Surrogate-model predictions

{"compound": "4H-SiC", "system": "complex formed by vanadium on the C site and Lu on the C site", "method": "surrogate DFT-HSE06", "binding energy (energy released on pairing) for neutral pair from neutral constituents [eV]": 1.29}
{"compound": "crystalline InGaZnO4, with Ga and Zn ordered in rows", "system": "H at an interstitial site as a nearest neighbour of Ti substituting for Zn", "method": "ML-HSE06", "binding energy of the pair in charge state +1 [eV]": -0.53}
{"compound": "c-In2O3", "system": "Cl_O-Ti_In complex", "method": "ML-predicted HSE06", "neutral complex dissociation energy [eV]": -0.38}
{"compound": "zinc-blende ZnS", "system": "Zn vacancy with a single C interstitial as its nearest neighbour", "method": "ML-HSE06", "binding energy of the -1 complex [eV]": 2.49}
{"compound": "monoclinic ZrO2", "space_group": "P21/c", "system": "substitutional Hf on the Zr site as a nearest neighbour of one Te atom in place of a host O atom", "method": "ML-predicted HSE06", "Fermi-level-dependent binding energy at the conduction band's bottom [eV]": 0.26}
{"compound": "β-Si3N4", "system": "Y_Si-Y_Si complex", "method": "surrogate HSE06", "binding energy associated with Y_Si(-1) + Y_Si(-1) → Y_Si–Y_Si(-2) [eV]": -0.59}
{"compound": "wurtzite GaN", "system": "Si on the Ga sublattice paired with the N vacancy at nearest-neighbour distance", "method": "surrogate HSE06", "energy lowering upon pairing, Si_Ga(+1) + v_N(0) → Si_Ga–v_N(+1) [eV]": -0.27}
{"compound": "bulk 2H-WS2", "system": "extra, interstitial Cu atom paired with an extra, interstitial Li atom", "method": "surrogate HSE06", "charge-conserving binding energy for Cu_i(-1) + Li_i(+1) → Cu_i–Li_i(0) [eV]": 0.79}